Formula	Symmetry	Functional	B0 [GPa]
HfMg9TiSb5	P-1	ML-r2SCAN	50.3
CaMgAu2Al2	Pmm2	ML-r2SCAN	76
RaAg2GeS4	P2/m	ML-r2SCAN	40.9
Ba2GaO3	Pc	ML-r2SCAN	67